These notes report only estimates from a machine-learned model of what the named methods would give, not calculations or measurements. Some random noise has been added.

Note that the surrogate hybrid DFT (HSE06) Eb (> 0 is attractive) for neutral pair from neutral constituents for an interstitial Ti atom next to an interstitial C atom in Si-I is 1.3 eV.
In the surrogate hybrid DFT (HSE06) description of the Zn3V complex in α-Ge after capturing the Cr interstitial (remark: all defects neutral), the incremental interstitial binding energy is about 2.13 eV.
Next is the defect in diamond cubic Si (Fd-3m) made by adding Ni at an interstitial site to the SV complex, where surrogate hybrid DFT (HSE06) puts the capture energy (drop in energy on adding one neutral interstitial to the neutral cluster) at 3.0 eV.
Within surrogate hybrid DFT (HSE06), the binding energy of the complex (positive = bound) for neutral defects for the H interstitial next to a substitutional Ca impurity at the Ge site (Hᵢ–Ca(Ge)) in zinc-blende GeSi (an ordered alloy) comes to 2.5 eV.
Note on a Li_Si-Ru_i pair in Si: binding energy (energy cost of separating the pair) for neutral pair from neutral constituents with surrogate hybrid DFT (HSE06) is about 2.6 eV.
For a system consisting of the As–Ba complex (As_Ge–Ba_Ge) in zinc-blende SiGe (F-43m, an ordered alloy), the surrogate hybrid DFT (HSE06) binding energy (isolated defects minus complex) for neutral pair from neutral constituents is 1.3 eV.
If you need the association energy (neutral pair from neutral constituents, positive if bound) for the Mo$_{Ge}$–Cl$_{Ge}$ pair in diamond-cubic germanium, surrogate hybrid DFT (HSE06) gives 1.63 eV.
Our surrogate hybrid DFT (HSE06) estimate of the binding energy (positive if they attract) (between neutral defects) for Re on Ge's site next to interstitial Sc in zinc-blende SiGe (F-43m, an ordered alloy) is about 1.9 eV.
